Formula	Symmetry	Case	Theory	Remark	Result
monoclinic trilithium hexafluorogallate	-	-	ML-r2SCAN	-	bulk elastic modulus 60 GPa
non-crystalline Si₀.₅₁Nb₀.₃₅Zr₀.₀₈Ta₀.₀₆O₂.₂₀₅	-	-	ML-r2SCAN	a learned potential made the glass	low-frequency dielectric constant 9.2
CuBe₃O₄	I4̄2m, no. 121	-	ML-r2SCAN	without LO-TO splitting	top zone-centre optical mode 834 cm⁻¹
Pt2InAs	P-6m2	(11-20) surface	ML-r2SCAN+rVV10	-	WF 4.76 eV
Mo₃Si/InAlAs₂(001) stack	-	-	ML-r2SCAN	-	interface energy per unit area 1.49 J/m^2
PdZrO₃ (110) surface	C2, no. 5	from the bulk band edges	ML-HSE06	-	IP 6.13 eV
TiCu₂Al/BP(001) stack	-	-	ML-r2SCAN	-	interface energy per unit area 1.32 J/m^2
Lu/AlN(0001̄) stack	-	-	ML-r2SCAN with HSE06 band edges	this method failed a lab check	n-type barrier height 1.58 eV
lithium chloride	I4̄3d, no. 220	-	ML-r2SCAN and r2SCAN+rVV10	-	low-frequency dielectric constant 5.07
Li₄Zr₃Ir₂O₁₃	Imm2, no. 44	-	ML-r2SCAN	-	predicted band gap E_g 0.07 eV
Ho₄GaBS₉	Aea2, no. 41	-	ML-r2SCAN	4f levels left out	predicted band gap E_g 2.55 eV
TaFe₅ (311) surface	F4̄3m, no. 216	-	ML-r2SCAN	-	surface energy 2.77 J/m^2
Ti(0001) contact to HfSe₃(101), lattice match 3	-	-	ML-r2SCAN+rVV10 with HSE06 band edges	this method failed a lab check	n-type barrier height 0.31 eV
GdLuO2(O2)	Cm	-	ML-HSE06	-	predicted band gap E_g 5.68 eV
CdZnTe2	R3m	Ni on Zn's site	ML-r2SCAN+rVV10 with HSE06 band edges	further charges may be stable	(0/1−) charge transition level above the VBM 1.04 eV
CuFe2O4	Imma	at 300 K	ML-r2SCAN+U	-	isotopically pure lattice thermal conductivity 17.1 W m⁻¹ K⁻¹
TlMnScF6	P312	-	ML-r2SCAN+U+rVV10	-	bulk elastic modulus 40.0 GPa
Tl(0001)/IrO₂(100)	-	-	ML-r2SCAN+rVV10	this method failed a lab check	work of interfacial separation per unit area 1.88 J/m^2
BaBe2La2N4	Cm	-	ML-r2SCANh	without LO-TO splitting	top zone-centre optical mode 878 cm⁻¹
Ba₃ScBi₃	Cmce, no. 64	magnesium incorporated on the scandium sublattice (Mg_Sc)	an ML model of the study of a defect (r2SCAN+rVV10, against HSE06's band edges, with one trapped carrier's self-interaction removed)	further charges may be stable	formation energy of the defect with the Fermi level at mid-gap, under growth conditions that favour it 0.27 eV
LaHBr₂ homobilayer	-	-	ML-r2SCAN+rVV10	this method failed a lab check	separation work 0.212 J/m^2
TiSn₂O₄	P4₂/mbc, no. 135	aluminum incorporated on the titanium sublattice (Al_Ti)	ML-HSE06	further charges may be stable	(0/1−) charge transition level above the VBM 0.20 eV
Ir(111)/YF₃(010)	-	-	ML-r2SCAN+rVV10	this method failed a lab check	work of interfacial separation per unit area 0.44 J/m^2
Ca₃Ir–amorphous Al₂O₃ interface, interfacial oxygen 2 nm⁻²	-	-	ML-r2SCAN	a learned potential made the glass; this method failed a lab check	effective gate work function φ_m,eff 3.23 eV
CsRb₂AuO	P4/mmm, no. 123	neutral vacant oxygen site (Vac_O), O-rich	ML-r2SCAN+rVV10	-	ΔE_f 3.05 eV
Al₂₄VB₇N₃₂	P1, no. 1	neutral vacant nitrogen site (Va_N), N-rich	ML-r2SCAN	-	ΔE_f 4.31 eV
V₁₅RhB₁₆	Pmm2, no. 25	-	ML-r2SCAN	-	plasma frequency 3.14 eV
HfTi2S3	I41md	(100) surface	ML-r2SCAN	-	surface energy 1.59 J/m^2
ReBa₆Rh	Pmm2, no. 25	-	ML-r2SCAN	-	elastic shear modulus 6.7 GPa
Tl(0001)/LiTaO₃(112̄0)	-	-	ML-r2SCAN+rVV10 with HSE06 band edges	-	n-type barrier height 0.88 eV
BaF₂(110)/La₂SiO₅(101̄) stack	-	-	ML-r2SCAN+rVV10 with HSE06 band edges	-	valence-band offset (film minus the substrate) -2.65 eV
non-crystalline Si₀.₅₂Al₀.₃₃La₀.₁₅O₁.₇₆	-	-	ML-r2SCAN	a learned potential made the glass	formation energy per atom -3.11 eV/atom